Machine-learning estimates:

Compound; Symmetry; Case; Method; Median heat-carrier MFP [nm]
MgHg2CdTe4; I-42m, tetragonal; at T = 300 K; ML-r²SCAN+rVV10; 16.0